These calculated values have been blurred a little, so none is exact.

For diffusion of the N_O-v_O complex in β-Ga2O3 (q=-1), the top of the highest hop in which the guest moves expected from approximate r²SCAN is 3.67 eV.
For diffusion of the Au_Ti-v_Ti complex in C54 TiSi2, approximate r²SCAN gives the top of the highest hop in which the guest moves as about 1.31 eV.
Going by approximate HSE06, the top of the highest hop in which the guest moves for S migration by the vacancy mechanism in SiO2 (P3221, α-quartz, on O's site, paired with a vacancy of O, charge 0) (remark: At the highest saddle the closed shell isn't the lowest electronic state) should be 4.47 eV.
In the approximate r²SCAN description of diffusion of the Au_Ni-v_Ni complex in fcc Ni, the top of the highest hop in which the guest moves is 1.4 eV.
Property: top of the highest hop in which the guest moves; system: diffusion of the Mn_Ti-v_Ti complex in hcp Ti; approximate r²SCAN value: about 1.04 eV.
For reference, the approximate HSE06 top of the highest hop in which the guest moves for diffusion of the Fe_In-v_In complex in zincblende InP (q=-3, unpaired electrons: 5) is 1.7 eV.
Going by approximate HSE06, the top of the highest hop in which the guest moves for diffusion of the Hf_La-v_La complex in hexagonal La2O3 (q=-2) should be about 1.8 eV.
[approximate HSE06] The top of the highest hop in which the guest moves for diffusion of the Sb_Si-v_Si complex in 3C-SiC (q=+1, unpaired electrons: 2) is 5.2 eV.
Property: top of the highest hop in which the guest moves; system: diffusion of the Ca_Zn-v_Zn complex in wurtzite ZnO (q=-2); approximate HSE06 value: 0.62 eV.
According to approximate r²SCAN, the top of the highest hop in which the guest moves for diffusion of the As_N-v_N complex in wurtzite AlN (q=+1) equals 3.43 eV.
Approximate HSE06 predicts the top of the highest hop in which the guest moves for Sn migration by the vacancy mechanism in SiC (F-43m, 3C, on Si's site, paired with a vacancy of Si, charge +1, unpaired electrons: 1) to be 6.92 eV.
